Estimates only: a machine-learned model predicted what each named method would give, and no value below is a calculation or measurement. Some random noise has been added.

Result for an interstitial Co atom located at the Si(111)/Y3Ge5 boundary (remark: an idealized interface), ML-r2SCAN level, interfacial segregation energy: about -2.0 eV.
The interface segregation energy (lowest-energy interface site minus semiconductor bulk site) that ML-r2SCAN assigns to substitutional As on the Si site at the Si(111) face beneath a layer of V3Ge (remark: an idealized interface) is about -0.27 eV.
In the ML-r2SCAN description of the C interstitial at the buried interface of Er3Si5-covered Si(110) (remark: an idealized interface), the dopant segregation energy (best interface site relative to the semiconductor interior, negative if the interface is preferred) is -3.4 eV.
Within ML-r2SCAN, the segregation energy (minimum dopant energy over interface sites minus its energy within the semiconductor) for As substituting for Si sitting between the Li (bcc) film and the SiGe(110) surface (remark: an idealized interface) comes to -1.0 eV.
System: one W atom in an interstitial position at the interface of Si(110) with an overlayer of Pd2Ga (remark: an idealized interface); functional: ML-r2SCAN; dopant segregation energy: -2.6 eV.
Checked the ML-r2SCAN segregation energy for In on a host lattice site at the boundary between Si(001) and a film of Hf3Si2 (remark: an idealized interface) and got about -1.03 eV.
Method: ML-r2SCAN; property: segregation energy per dopant atom; structure: the amorphous Si0.7Ge0.3O2/Si(001) heterointerface hosting the N_Si substitutional defect (remark: an idealized interface; a learned potential made the glass); value: -2.9 eV.
Turning to substitutional Ge sitting between the LaCu2 (relaxed from COD 1524225) film and the Si(111) surface (remark: an idealized interface), the ML-r2SCAN segregation energy per atom (most stable interface position minus a position inside the semiconductor) amounts to 0.1 eV.
If you need the best-site segregation energy for a single Al atom replacing Si at an interface site in the Be5Au/Si(001) stack (remark: an idealized interface), ML-r2SCAN gives -1.4 eV.
ML-r2SCAN | the Se_Si substitutional defect placed at the Rh2Sn (relaxed from COD 1522864)-on-Si(111) interface (remark: an idealized interface) | solute segregation energy (energy with the dopant at its preferred interface site less that with it in the semiconductor) | about -1.35 eV
Going by ML-r2SCAN, the minimum segregation energy (interface minus semiconductor interior, at the most favourable site) for one Zr atom in an interstitial position at the junction of HfGe2 and Ge(001) (remark: an idealized interface) should be -2.5 eV.
The ML-r2SCAN value of the bulk-to-interface transfer energy (dopant energy at the best interface site minus that in the semiconductor) for an interface between Ti3Cu4 (relaxed from COD 1525233) and Si(110) containing an extra W atom between lattice sites (remark: an idealized interface) is about -3.3 eV.
Checked the ML-r2SCAN dopant segregation energy (best interface site relative to the semiconductor interior, negative if the interface is preferred) for Mg on a host lattice site sitting between the IrO2 film and the Si(001) surface (remark: an idealized interface) and got -2.54 eV.
The ML-r2SCAN bulk-to-interface segregation energy for one Mo atom in an interstitial position where Y3Si5 meets SiGe(001) (remark: an idealized interface) is -1.6 eV.
For the Pd_i defect at the junction of WSi2 and Si(001) (remark: an idealized interface), we find the ML-r2SCAN bulk-to-interface segregation energy to be -1.7 eV.
Method: ML-r2SCAN; property: dopant segregation energy; structure: the VP4/SiGe(001) interface with a single B interstitial (remark: an idealized interface); value: about -4.0 eV.
The segregation energy (energy change on moving the dopant from inside the semiconductor to its most stable interface site) for the Ni2Ga3/Si(110) heterointerface hosting Bi at a site normally held by Si (remark: an idealized interface), according to ML-r2SCAN, is -0.7 eV.
The segregation energy that ML-r2SCAN assigns to interstitial vanadium at the Ge(001) face beneath a layer of V5Si3 (remark: an idealized interface) is -3.30 eV.
